Surrogate-model predictions

TiSi(001)/Ni$_5$Ge$_3$(110) / ML-predicted r2SCAN+rVV10 / W$_{sep}$ 3.02 J/m²
Co(0001)/Sn-terminated Zr$_2$SnC(0001) / ML-predicted r2SCAN+rVV10 (remark: this method has passed no lab check, and failed one on pairs that react) / W$_{sep}$ 3.31 J/m²
Ir(100)/FePt(101) / ML-predicted r2SCAN+rVV10 / W$_{sep}$ 4.82 J/m²
YH$_2$(110)/Al(100) / ML-predicted r2SCAN+rVV10 / W$_{sep}$ 1.45 J/m²
Pnnm CrB4(101) on P63mc MoN(10-10) / ML-predicted r2SCAN+rVV10 / W$_{sep}$ 3.94 J/m²
SrSnO$_3$(010)/WSe$_2$(0001) / ML-predicted r2SCAN+rVV10 / W$_{sep}$ 0.48 J/m²
CsN$_3$(100)/CaSe(100) / ML-predicted r2SCAN+rVV10 / W$_{sep}$ 0.51 J/m²
AgMg(110)/VC(110) / ML-predicted r2SCAN+rVV10 (remark: this method has passed no lab check, and failed one on pairs that react) / W$_{sep}$ 2.87 J/m²
Ta$_2$Se(001)/Ta$_2$N(10$\bar{1}$0) / ML-predicted r2SCAN+rVV10 / W$_{sep}$ 1.5 J/m²
Ga(001)/AlTaO$_4$(001) / ML-predicted r2SCAN+rVV10 (remark: this method failed a lab check: work of separation) / W$_{sep}$ 0.46 J/m²
R-3m B13C2(01-15) on Immm Na2PtO2(011) / ML-predicted r2SCAN+rVV10 (remark: this method failed a lab check: work of separation) / W$_{sep}$ 1.31 J/m²
Co$_2$FeSi(110)/MgAl$_2$O$_4$(110) / ML-predicted r2SCAN+rVV10 (remark: this method failed a lab check: work of separation) / W$_{sep}$ 1.67 J/m²
AlGaN$_2$(100) [wurtzite (11-20)]/CaWO$_4$(001) / ML-predicted r2SCAN+rVV10 / W$_{sep}$ 2.33 J/m²
LaYO$_3$(100)/orthorhombic BaTiO$_3$(100) / ML-predicted r2SCAN+rVV10 / W$_{sep}$ 1.73 J/m²
LuRh$_2$(100)/ErMg(110) / ML-predicted r2SCAN+rVV10 / W$_{sep}$ 3.43 J/m²
Cr$_3$C(011)/ZrW$_2$(110) / ML-predicted r2SCAN+rVV10 / W$_{sep}$ 6.58 J/m²
Fd-3m ZrMo2(100) on Fd-3m LaNi2(100) / ML-predicted r2SCAN+rVV10 / W$_{sep}$ 4.24 J/m²
Zr(0001)/corundum-structured In$_2$O$_3$(0001) / ML-predicted r2SCAN+rVV10 (remark: this method failed a lab check: a work of adhesion's change between two substrates) / W$_{sep}$ 3.21 J/m²
P4/mmm TiAl(001) on Fm-3m Li3Sb(100) / ML-predicted r2SCAN+rVV10 (remark: this method failed a lab check: work of separation) / W$_{sep}$ 1.91 J/m²
TaO$_2$(101)/CaAg(001) / ML-predicted r2SCAN+rVV10 / W$_{sep}$ 1.44 J/m²
Lu(10$\bar{1}$0)/MgF$_2$(101) / ML-predicted r2SCAN+rVV10 (remark: this method failed a lab check: work of separation) / W$_{sep}$ 1.04 J/m²
Co(0001)/CdF$_2$(110) / ML-predicted r2SCAN+rVV10 (remark: this method failed a lab check: a work of adhesion's change between two substrates) / W$_{sep}$ 1.14 J/m²
B$_{13}$C$_2$(0001)/SiGe(110) / ML-predicted r2SCAN+rVV10 (remark: this method failed a lab check: work of separation) / W$_{sep}$ 2.87 J/m²
Pa(110)/CuAlS$_2$(101) / ML-predicted r2SCAN+rVV10 (remark: this method failed a lab check: work of separation) / W$_{sep}$ 2.17 J/m²
Pm-3m Fe4N(110) on Pm-3m LaAlO3(110) / ML-predicted r2SCAN+rVV10 (remark: this method failed a lab check: work of separation) / W$_{sep}$ 2.24 J/m²
SrSnO$_3$(001)/CoAl$_2$O$_4$(110) / ML-predicted r2SCAN+rVV10 / W$_{sep}$ 3.1 J/m²
SrPd$_2$(100)/LaSF(001) / ML-predicted r2SCAN+rVV10 (remark: this method failed a lab check: work of separation) / W$_{sep}$ 1.49 J/m²
CdBr$_2$(0001) [4H polytype]/rhombohedral MoS$_2$(0001) / ML-predicted r2SCAN+rVV10 / W$_{sep}$ 0.23 J/m²
Hf$_3$Te$_2$(001)/ScNbO$_4$(110) / ML-predicted r2SCAN+rVV10 (remark: this method failed a lab check: work of separation) / W$_{sep}$ 0.3 J/m²
Pd$_7$Se$_2$(10$\bar{1}$)/BaMoO$_4$(001) / ML-predicted r2SCAN+rVV10 (remark: this method failed a lab check: work of separation) / W$_{sep}$ 0.77 J/m²
C2/c Cu6Sn5(100) on Pnma SrV2O6(001) / ML-predicted r2SCAN+rVV10 (remark: this method failed a lab check: work of separation) / W$_{sep}$ 0.62 J/m²
In(110)/RbBr(110) / ML-predicted r2SCAN+rVV10 (remark: this method failed a lab check: work of separation) / W$_{sep}$ 0.28 J/m²